A fitted model's guesses for possibly hypothetical materials (not calculations)

At the ML-r²SCAN level, Zr2Sc15Nb3N12O (C2/c, no. 15) shows a B/G of 1.49.